Machine-learning estimates, not calculations

## P21/c SrBiO3(10-1) on Imma SiB3(010)
ML-estimated r²SCAN+rVV10 results
ideal work of separation: 3.14 J/m^2

## rhombohedral Sr$_2$NI(0001) grown on orthorhombic SrY$_2$O$_4$(100)
ML-estimated r²SCAN+rVV10 results
ideal work of separation: 0.24 J/m^2

## Pnma Ru2Si(010) on Immm RbO(011)
ML-estimated r²SCAN+rVV10 results
remark: this method failed a lab check: work of separation
ideal work of separation: 0.55 J/m^2

## Pnma AlO2H(100) on Pbcn CaB2O4(001)
ML-estimated r²SCAN+rVV10 results
ideal work of separation: 0.58 J/m^2

## cubic Li(111) grown on cubic PrB$_6$(111)
ML-estimated r²SCAN+rVV10 results
ideal work of separation: 1.55 J/m^2

## hexagonal Os(10$\bar{1}$0) grown on orthorhombic BaCO$_3$(101)
ML-estimated r²SCAN+rVV10 results
remark: this method failed a lab check: work of separation
ideal work of separation: 0.85 J/m^2

## hexagonal V$_2$AlC(0001) grown on orthorhombic Ag$_3$Sn(021)
ML-estimated r²SCAN+rVV10 results
ideal work of separation: 3.44 J/m^2

## Fm-3m Ag(111) on F-43m CdS(110)
ML-estimated r²SCAN+rVV10 results
remark: this method failed a lab check: work of separation
ideal work of separation: 0.9 J/m^2

## rhombohedral SrSn$_2$As$_2$(0001) grown on cubic Ta(110)
ML-estimated r²SCAN+rVV10 results
ideal work of separation: 1.72 J/m^2

## Cmcm Pd3S(001) on Fd-3m LaMg2(100)
ML-estimated r²SCAN+rVV10 results
ideal work of separation: 3.51 J/m^2

## hexagonal La(0001) grown on rhombohedral Ba$_3$Nb$_2$O$_8$(0001)
ML-estimated r²SCAN+rVV10 results
remark: this method failed a lab check: work of separation
ideal work of separation: 0.74 J/m^2

## Au(111)–BaO-ended cubic perovskite-type BaSnO$_3$(001) interface
ML-estimated r²SCAN+rVV10 results
remark: this method failed a lab check: a work of adhesion's change between two substrates
ideal work of separation: 0.58 J/m^2